Estimated by a model fitted to DFT

Within estimated r2SCAN+rVV10, P63/mmc Ru(10-10) on Pmmm KAuO2(010) (remark: this method failed a lab check: work of separation) is found to have a work of separation of 0.5 J/m².

Within estimated r2SCAN+rVV10, Im-3m Fe(110) on P63/mmc LaSeF(10-14) (remark: this method failed a lab check: work of separation) is found to have a work of separation of 1.6 J/m².

Within estimated r2SCAN+rVV10, Ta(110) [Im-3m] covered by Rh(111) [Fm-3m] is found to have a work of separation of 6 J/m².

PrOCl(001) [P4/nmm] covered by InGaAs₂(001) [P-4m2] [zincblende (100)] was studied in estimated r2SCAN+rVV10, where its work of separation equals 0.5 J/m².

Be(0001) [P6₃/mmc] covered by LaRh(010) [Cmcm] was studied in estimated r2SCAN+rVV10, where its work of separation equals 2.2 J/m².

Fm-3m Pb(100) on P-62m Pd2Si(11-21) was studied in estimated r2SCAN+rVV10, where its work of separation equals 1.6 J/m².

BiOCl(001) [P4/nmm] covered by TaRu(110) [P4/mmm] was studied in estimated r2SCAN+rVV10 (remark: this method failed a lab check: work of separation), where its work of separation equals 0.8 J/m².

AlSb(110) [F-43m] covered by ZrO₂(110) [Pca2₁] was studied in estimated r2SCAN+rVV10, where its work of separation equals 1 J/m².

Ba₂MgWO₆(100) [Fm-3m] covered by BaWO₄(001) [I4₁/a] was studied in estimated r2SCAN+rVV10, where its work of separation equals 1.2 J/m².

Ag₂BaS₂(0001) [P-3m1] covered by MgTe(10-10) [P6₃mc] was studied in estimated r2SCAN+rVV10, where its work of separation equals 0.8 J/m².

Within estimated r2SCAN+rVV10, AlGaAs₂(001) [P-4m2] [zincblende (100)] covered by K₂Se(110) [Fm-3m] is found to have a work of separation of 0.7 J/m².

Within estimated r2SCAN+rVV10, Pm-3m HoTl(110) on R-3m Bi2Te3(0001) (remark: this method failed a lab check: work of separation) is found to have a work of separation of 1.1 J/m².

Within estimated r2SCAN+rVV10, CuI(110) [F-43m] covered by Rh(110) [Fm-3m] (remark: this method failed a lab check: work of separation) is found to have a work of separation of 1.7 J/m².

AuBr(001) [P4₂/ncm] covered by BaSb₂O₆(11-20) [P-31m] was studied in estimated r2SCAN+rVV10, where its work of separation equals 0.2 J/m².

Within estimated r2SCAN+rVV10, Nb₅B₆(010) [Cmmm] covered by PdCu₃(100) [Pm-3m] is found to have a work of separation of 4 J/m².

Fm-3m Th(111) on Pnma Co2Si(100) was studied in estimated r2SCAN+rVV10, where its work of separation equals 4.5 J/m².

NiTe₂(0001) [P-3m1] covered by FeNi₃(111) [Pm-3m] was studied in estimated r2SCAN+rVV10, where its work of separation equals 2.1 J/m².

Within estimated r2SCAN+rVV10, I41md NbAs(001) on Pm-3m HoMg(100) is found to have a work of separation of 3.4 J/m².

Mg₂GeO₄(111) [Fd-3m] covered by Cr₂AlC(0001) [P6₃/mmc] was studied in estimated r2SCAN+rVV10 (remark: this method failed a lab check: work of separation), where its work of separation equals 3.4 J/m².

Within estimated r2SCAN+rVV10, NbIr(100) [P4/mmm] covered by Cu₃Au(100) [Pm-3m] is found to have a work of separation of 3.8 J/m².

Within estimated r2SCAN+rVV10, GeTe(11-20) [R3m] covered by Rb₂P₃(111) [Fmmm] is found to have a work of separation of 0.5 J/m².

Within estimated r2SCAN+rVV10, SrCO₃(101) [Pnma] covered by CuTe(001) [Pmmn] (remark: this method failed a lab check: work of separation) is found to have a work of separation of 0.2 J/m².

Within estimated r2SCAN+rVV10, GeO₂(10-11) [P3₁21] covered by Au(111) [Fm-3m] (remark: this method failed a lab check: work of separation) is found to have a work of separation of 1.2 J/m².

Within estimated r2SCAN+rVV10, PtSn(10-10) [P6₃/mmc] covered by Mg(0001) [P6₃/mmc] is found to have a work of separation of 1.7 J/m².